Zr35.08Si0.72O49.44N14.77 glass | ML-r2SCAN with HSE06's shift (remark: a learned potential made the glass; this method failed a lab check) | estimated Tauc optical gap: 3.54 eV
Sr3FeZn3 (Imm2) | ML-DFT (r2SCAN) | formation energy per atom: -0.04 eV per atom
InGaTe3 (Cc) | ML-DFT (r2SCAN) | εs: 13.2
amorphous SiO2/HfO2 with an oxide layer of 75% Sm and 25% Mo | ML-DFT (r2SCAN) (remark: a learned potential made the glass; this method failed a lab check; the HfO2 is largely crystalline) | Vth change: -0.380 V